crystal	space group	case	method	formation enthalpy [eV]
TiHfN2	I41/amd	neutral N vacancy, N-rich	ML-r2SCAN meta-GGA	3.26
Al4Sb3P	P-43m	neutral aluminum vacancy, under aluminum-rich conditions	ML-r2SCAN meta-GGA	3.31
SrPd11	I41/amd	neutral strontium vacancy, under strontium-rich conditions	ML-r2SCAN meta-GGA	4.92
Mg2Sc2O5	R3m	neutral scandium vacancy, under scandium-rich conditions	ML-r2SCAN meta-GGA	12.92
CsGe7P15	R3m	neutral phosphorus vacancy, under phosphorus-rich conditions	ML-r2SCAN+rVV10	1.55
Cu2ZnSnO4	C2/c	neutral oxygen vacancy, under oxygen-rich conditions	ML-r2SCAN meta-GGA	3.69
Y3Co4B4C3	I4/mmm	neutral cobalt vacancy, under cobalt-rich conditions	ML-r2SCAN meta-GGA	1.27
HfScTe2	I41/amd	neutral scandium vacancy, under scandium-rich conditions	ML-r2SCAN meta-GGA	-0.10
Ni	P63/mmc	neutral monovacancy, under nickel-rich conditions	ML-r2SCAN meta-GGA	1.35
Rb4HgSe3	Cc	neutral mercury vacancy, under mercury-rich conditions	ML-r2SCAN+rVV10	1.75
Cd3Te4	R-3m	neutral Cd vacancy, Cd-rich	ML-r2SCAN+rVV10	1.30
V4Ga23	P63/mmc	neutral gallium vacancy, under gallium-rich conditions	ML-r2SCAN meta-GGA	0.28
AgAl3As2S2	P-4m2	neutral silver vacancy, under silver-rich conditions	ML-r2SCAN+rVV10	0.71
Na3MnTi2S6	P-1	neutral Ti vacancy, Ti-rich	ML-r2SCAN meta-GGA	3.82
MgWO4	C2/m	neutral magnesium vacancy, under magnesium-rich conditions	ML-r2SCAN meta-GGA	9.91
LiSi3BO8	P-1	neutral Si vacancy, Si-rich	ML-r2SCAN meta-GGA	13.78